Properties predicted by machine learning for materials that may not exist:

Ba<sub>12</sub>Al<sub>14</sub>Te<sub>33</sub> [P1, triclinic] | ML-PBE0 | static dielectric constant κ: 12.4
SrSn<sub>3</sub>Se<sub>4</sub> [R3m, rhombohedral] | ML-HSEsol | static dielectric constant κ: 59.1
Na<sub>3</sub>Ga<sub>3</sub>Si<sub>4</sub>Se<sub>8</sub> [Pm, monoclinic] | ML-r2SCAN+U and HSE06 | static dielectric constant κ: 10.9
Li<sub>3</sub>MnAl<sub>3</sub>O<sub>7</sub> [Cm, monoclinic] | ML-r2SCAN | static dielectric constant κ: 9.5